Estimates, from a fitted model

Columns: ML-estimated Debye θ [kelvin]; ML-estimated volume per atom [Å³ per atom]; ML-estimated bulk modulus B [gigapascals]; ML-estimated hardness [GPa]
ZrCuN2 [P4/nmm] is 462 11.72 180 8.8
Sr0.92Ni4Sb8.28Sn3.72 is 266 23.2 79 4.81
CoNi7 is 465 10.92 190 1.40
CeW2Si2C is 358 15.82 180 9.2
La2CaBi2 [Cmc21] is 182 33.2 50 2.28
La3Pt20As6 is 214 17.31 170 3.54
NdNi2Sn is 254 18.30 90 4.35
HoPdCl5 is 166 26.6 19 1.44
YRu2 is 263 17.71 170 5.3
LaPt1.42Si0.58 is 219 20.9 120 5.2
Hf2.59Ni2Sb0.41 is 285 17.07 150 8.7
TaSe1.28Te0.72 is 166 23.6 46 2.30
Nb0.17Zr0.83 is 226 22.3 90 1.84
Sr5Co2O8 is 372 14.83 100 5.8
Cu0.9Au0.1I [F-43m] is 160 28.2 37 0.87
Li2PPd3 is 244 13.82 110 3.99
Fe2Si2Tb is 425 15.35 130 6.8
Zr2Al0.85Bi0.15C [P63/mmc] is 477 17.28 130 5.8
ZrAs0.78Ge0.8Se0.39 is 373 19.16 120 5.3
Se0.9Zr0.1 is 168 26.4 21 1.14
V3AsH11AuC6F2 is 288 10.45 25 2.45
SrGa0.5Al0.5Ge is 281 25.0 51 3.57
Pt5As2 is 202 15.65 210 3.32
Al20.15V2Ga0.05 is 436 16.60 90 3.29
YSbAu is 234 23.6 80 3.30
AlFe1.64Ni0.36B2 is 664 9.31 170 9.6
La21Sm4FePd13 is 157 27.7 53 2.35
lanthanum gallium garnet is 452 13.28 140 10.2
YTlCu4 is 284 15.75 100 3.09
BCu3Ru4O12 is 500 9.69 240 13.6
LaPt1.45Si0.55 is 220 20.7 120 5.4
ScP0.9Rh3C0.1 is 349 14.13 210 6.1